Machine-learning estimates, not calculations

Within ML-predicted DFT-HSE06, Br on O's site next to C on O's site in wurtzite ZnO [P63mc] is found to have an Eb (positive if bound) for Br_O^{+1} + C_O^{+2} ⇌ (Br_O-C_O)^{+3} of -0.38 eV.
Within ML-estimated DFT-HSE06, Na on Sn's site next to interstitial vanadium (V, which isn't a vacancy) in rutile SnO2 [P42/mnm] (remark: shallow levels aren't counted) is found to have a (+1/+2) thermodynamic transition level below the conduction band edge of 2.65 eV.
Within ML-estimated DFT-r2SCAN, Br migration by the interstitial mechanism in GaN [P63mc] (wurtzite, charge +3) is found to have a migration barrier of 1.37 eV.
Fe migration by the interstitial mechanism in Al2O3 [R-3c] (corundum, charge +1) was studied in ML-predicted DFT-r2SCAN, where its migration barrier equals 2.74 eV.
Within estimated DFT-HSE06, the Mg_Ga-Sc_Ga complex in zinc-blende gallium(III) arsenide is found to have an Eb (positive if bound) for Mg_Ga^{-1} + Sc_Ga^{0} ⇌ (Mg_Ga-Sc_Ga)^{-1} of 0 eV.
S migration by the interstitial mechanism in Cu2O [Pn-3m] (cuprite, charge -2) was studied in ML-estimated DFT-HSE06, where its migration barrier equals 0.42 eV.
Within ML-estimated DFT-HSE06, the C_O-In_Zr complex in monoclinic zirconium oxide is found to have an Eb (positive if bound) for C_O^{+3} + In_Zr^{-1} ⇌ (C_O-In_Zr)^{+2} of 1.18 eV.
Sr on Ga's site next to interstitial Li in CuAu-I ordered InGaAs2 [P-4m2] (an ordered alloy) was studied in ML-DFT-HSE06, where its Eb (positive if bound) for neutral defects equals 1.08 eV.
Within surrogate DFT-HSE06, the Te_O-Va_O complex in monoclinic ordered Hf0.5Zr0.5O2 [Pc, monoclinic] (long-range-ordered alloy) (remark: shallow levels aren't counted) is found to have a (+4/+6) thermodynamic transition level below the conduction band edge of 4.68 eV.
Within ML-estimated DFT-HSE06, the O_Si-N_i complex in 4H-carborundum [P63mc, hexagonal] (remark: shallow levels aren't counted) is found to have a (0/+1) thermodynamic transition level below the conduction band edge of 1.91 eV.
Within ML-predicted DFT-HSE06, As on O's site next to C on Ge's site in rutile GeO2 [P42/mnm] is found to have an Eb (positive if bound) for As_O^{-1} + C_Ge^{0} ⇌ (As_O-C_Ge)^{-1} of 1.62 eV.
The N_O-N_i complex in monoclinic hafnium dioxide was studied in surrogate DFT-HSE06, where its Eb (positive if bound) for N_O^{-1} + N_i^{-1} ⇌ (N_O-N_i)^{-2} equals -0.09 eV.
The Ag_Si-Pt_Si complex in elemental silicon-I was studied in estimated DFT-HSE06 (remark: shallow levels aren't counted), where its (−1/0) thermodynamic transition level above the valence band edge equals 0.62 eV.
Nb on Ga's site next to interstitial Li in beta-Ga2O3 [C2/m] was studied in ML-predicted DFT-HSE06, where its Eb (positive if bound) for Nb_Ga^{+1} + Li_i^{+1} ⇌ (Nb_Ga-Li_i)^{+2} equals -0.35 eV.
Within ML-predicted DFT-r2SCAN, Bi diffusing interstitially in diamond-cubic germanium [Fd-3m, cubic] (1+ charge state) is found to have a migration barrier of 1.23 eV.
Within estimated DFT-r2SCAN, O-vacancy-assisted migration of O-site S in zircon-type ZrSiO4 [I41/amd, tetragonal] (2+ charge state) is found to have a migration barrier of 2.39 eV.
Within ML-predicted DFT-r2SCAN, Ca diffusing interstitially in zinc-blende gallium(III) antimonide [F-43m, cubic] (2+ charge state) is found to have a migration barrier of 1.3 eV.
Within surrogate DFT-HSE06, the Be_Si-Hf_Si complex in zircon-type hafnium orthosilicate is found to have an Eb (positive if bound) for Be_Si^{-2} + Hf_Si^{0} ⇌ (Be_Si-Hf_Si)^{-2} of 0.23 eV.
Within ML-DFT-HSE06, the Nb_Mo-Si_Mo complex in molybdenite (molybdenum(IV) sulfide) [P63/mmc, hexagonal] (remark: shallow levels aren't counted) is found to have a (−3/−2) thermodynamic transition level above the valence band edge of 1.26 eV.
Within surrogate DFT-r2SCAN, Ti migration by the interstitial mechanism in AlN [P63mc] (wurtzite, charge +4) is found to have a migration barrier of 2.03 eV.
Within ML-predicted DFT-HSE06, the Se_O-F_i complex in quartz (silicon dioxide) [P3221, trigonal] (remark: shallow levels aren't counted) is found to have a (−1/0) thermodynamic transition level above the valence band edge of 3.44 eV.
The Ti_La-F_i complex in hexagonal lanthanum(III) oxide [P-3m1, trigonal] was studied in surrogate DFT-HSE06, where its Eb (positive if bound) for Ti_La^{-1} + F_i^{-1} ⇌ (Ti_La-F_i)^{-2} equals 0.28 eV.
Within surrogate DFT-HSE06, the Ag_Ga-Mo_Ga complex in zinc-blende gallium(III) phosphide [F-43m, cubic] is found to have an Eb (positive if bound) for neutral defects of 1.76 eV.
B-vacancy-assisted migration of B-site Zr in zinc-blende boron monoarsenide [F-43m, cubic] (2+ charge state) was studied in ML-predicted DFT-HSE06, where its migration barrier equals 3.94 eV.